Learned estimates of DFT results for materials that may not exist:

formula	symmetry	case	theory	remark	result
tetragonal Sc12Sb11Pt5Se5	P4/mmm	-	ML-r2SCAN	-	estimated band gap 0.00 eV
tetragonal CdSrS2	P-4m2	-	ML-HSEsol	-	electronic part of the relative permittivity (ε_el) 4.54
a-C:H (61 at.% H, density 3.098 g/cm³)	-	-	ML-r²SCAN+rVV10	a learned potential made the glass	energy of formation from the elements 0.13 eV/atom
trigonal AlBaIO6	P312	neutral I monovacancy, I-rich growth conditions	ML-r2SCAN	-	E_form 9.15 eV
triclinic CuWO4·5H2O	P-1	-	ML-r²SCAN+rVV10	-	CBM effective mass 21.7 m₀
rhombohedral Ca5TeSe4	R-3m	-	ML-r²SCAN and r²SCAN+rVV10	-	electronic part of the relative permittivity (ε_el) 5.27
orthorhombic Ag3Sn (100)/tetragonal Cu2ZnGeS4 (001) Schottky contact	-	-	ML-r²SCAN+rVV10 with HSE06 band edges	this method failed a lab check	Schottky barrier height for electrons 0.70 eV
monoclinic Hf12O29	C2/m	-	ML-r2SCAN	-	shear modulus μ 76 GPa
tetragonal Au2Rh3	P4/m	-	ML-r2SCAN	-	shear modulus μ 67 GPa
In0.25Ga0.75As0.25P0.75–In0.375Ga0.625P heterointerface, coherently strained to (001)-oriented Zn0.25Cd0.75Se	-	-	ML-HSE06 + SOC	this method failed a lab check	CBO (In0.375Ga0.625P − In0.25Ga0.75As0.25P0.75) 0.08 eV
orthorhombic Sn2SrSe3	Pmc2_1	-	ML-r²SCAN+rVV10	-	CBM effective mass 0.29 m₀
orthorhombic Ti3HfO8	Cmmm	neutral O monovacancy, O-rich growth conditions	ML-r²SCAN+U	-	E_form 5.20 eV
tetragonal Ca4SrO5	I4/m	-	ML-HSE06	-	estimated band gap 5.21 eV
orthorhombic K3PS4 (potassium tetrathiophosphate)	Pnma	-	ML-HSE06	-	electronic part of the relative permittivity (ε_el) 3.35
monoclinic Li2WP2O8	P2_1/c	-	ML-r²SCAN+U	-	m_h 8.7 m₀
In0.4375Ga0.5625As–In0.75Ga0.25As0.1875P0.8125 heterointerface, coherently strained to (001)-oriented In0.3125Ga0.6875As0.5P0.5	-	-	ML-HSE06 + SOC	this method failed a lab check	VBO (In0.4375Ga0.5625As − In0.75Ga0.25As0.1875P0.8125) 0.40 eV
a-Te-Ge-Sb (37 at.% Ge and 17 at.% Sb, balance Te)	-	-	ML-r²SCAN with HSE06's shift	a learned potential made the glass; this method failed a lab check	estimated band gap energy by the Tauc method 0.38 eV
amorphous Ge52Se31Te17	-	-	ML-r²SCAN+rVV10	a learned potential made the glass	volumetric mass density 5.07 g/cc
MAX-phase Zr2InN (0001) on a cubic CoSi2 (111) substrate	-	-	ML-r²SCAN+rVV10	this method failed a lab check	work of separation (WoS) 4.34 J/m2
CaSnO3–NaSbO3 heterointerface, coherently strained to (001)-oriented GdScO3	-	-	an ML model of a dielectric-dependent hybrid + SOC	this method failed a lab check	VBO (CaSnO3 − NaSbO3) -0.05 eV
Ta(110) on GaPO4(01−12) (berlinite structure)	-	-	ML-r²SCAN+rVV10 with HSE06 band edges	-	Schottky barrier height for electrons 2.31 eV
monolayer SnSe2 on Ag(110)	-	-	ML-r²SCAN+rVV10 with HSE06 band edges	this method failed a lab check	Schottky barrier height for electrons 0.02 eV
orthorhombic SO (sulfur monoxide)	Ama2	-	ML-r²SCAN+rVV10	-	heat of formation -0.70 eV/atom
film of Y3Si5 on AlSb (110)	-	-	ML-r2SCAN	-	specific interfacial energy 0.24 J/m2
trigonal CdGd2O4(01-11) surface	P-3m1	-	ML-r2SCAN	-	ionisation energy 5.43 eV
orthorhombic Ta2RaO6	Cmcm	-	ML-r2SCAN	-	electronic contribution to the dielectric constant from r2SCAN 4.62
amorphous B67Y19Fe10Al4 oxide	-	-	ML-r²SCAN+rVV10	a learned potential made the glass	volumetric mass density 3.18 g/cc
monoclinic W2Ca3O9	C2	W on the Ca site, under the most favorable growth conditions for the defect	ML-r²SCAN with HSE06 band edges	further charges may be stable	formation energy (E_F = E_g/2) -1.39 eV
monoclinic AuCo3In4Sr3Na8Ba	P2_1/c	-	ML-r2SCAN	-	estimated band gap 0.00 eV
ZrTiIr	Imma	(013) surface	ML-r2SCAN	-	electron work function 3.82 eV
IrPS	P213	Br on S's site	ML-HSE06	further charges may be stable	trap level E_t − E_v (0/+1) 2.37 eV
cubic SrHg (100)/orthorhombic Ag3AsS4 (010) Schottky contact	-	-	ML-r²SCAN+rVV10 with HSE06 band edges	this method failed a lab check	Schottky barrier height for electrons 0.29 eV